According to ML-r2SCAN, Ca1 Ni4 Zn1 [Fmm2, orthorhombic] has a colour CIELAB (L*) of 81.6.
At the ML-r2SCAN+rVV10 level, Ba2 Bi3 Cu1 Ga5 In1 [P4̄m2, tetragonal] shows a colour CIELAB (L*) of 81.2.
According to ML-r2SCAN, Al1 Si1 W1 [P3₂12, trigonal] has a colour CIELAB (L*) of 72.6.
At the ML-r2SCAN level, Ga6 Ni3 Pt4 V2 [P6/mmm, hexagonal] shows a colour CIELAB (L*) of 77.4.
At the ML-r2SCAN level, Ba2 Cu1 Mg2 [Immm, orthorhombic] shows a colour CIELAB (L*) of 81.0.
According to ML-r2SCAN, Os1 Re1 Ru1 [Ama2, orthorhombic] has a colour CIELAB (L*) of 82.0.
According to ML-r2SCAN, Bi1 Mn2 N1 Sn1 [P4/mmm, tetragonal] has a colour CIELAB (L*) of 80.9.
At the ML-r2SCAN level, Cu3 In1 Sr4 [I2₁2₁2₁, orthorhombic] shows a colour CIELAB (L*) of 81.5.
At the ML-r2SCAN level, Na3Zr2Si2Mo8Ru [Pmc21] shows a colour CIELAB (L*) of 79.2.
According to ML-r2SCAN, PrNiSb2 [P23] has a colour CIELAB (L*) of 72.7.
At the ML-r2SCAN level, Y3Pd2Zn [Cmmm] shows a colour CIELAB (L*) of 73.2.
According to ML-r2SCAN, Bi1 F1 Gd1 Pu2 [I4̄m2, tetragonal] has a colour CIELAB (L*) of 70.2.
At the ML-r2SCAN level, Ru1 Sr2 Zn2 [C2/m, monoclinic] shows a colour CIELAB (L*) of 78.7.
According to ML-r2SCAN, LiCu11AgPd2Au22 [P1] has a colour CIELAB (L*) of 82.2.
At the ML-r2SCAN level, Pt4 Rh3 V2 [C2/m, monoclinic] shows a colour CIELAB (L*) of 88.0.
At the ML-r2SCAN level, Al2 La6 Ni1 Pd1 [R3̄, rhombohedral] shows a colour CIELAB (L*) of 80.9.
According to ML-r2SCAN, Hf1 Nb3 Pt2 [P4mm, tetragonal] has a colour CIELAB (L*) of 82.5.
At the ML-r2SCAN level, Nb1 Y1 Zr3 [C2/m, monoclinic] shows a colour CIELAB (L*) of 80.5.
At the ML-r2SCAN level, Ta2BSb [P63/mmc] shows a colour CIELAB (L*) of 74.8.
According to ML-r2SCAN, Fe8 Ga2 Sb1 [C2/m, monoclinic] has a colour CIELAB (L*) of 77.8.
At the ML-r2SCAN level, Ga1 In7 V2 [P4mm, tetragonal] shows a colour CIELAB (L*) of 83.0.
According to ML-r2SCAN, C1 Hf4 N1 Sr2 [P4, tetragonal] has a colour CIELAB (L*) of 71.5.
According to ML-r2SCAN, CaZrIr4Si4 [P4/mmm] has a colour CIELAB (L*) of 74.0.
According to ML-r2SCAN, Au2 Fe15 Mg7 Ti12 Zr3 [P1, triclinic] has a colour CIELAB (L*) of 77.8.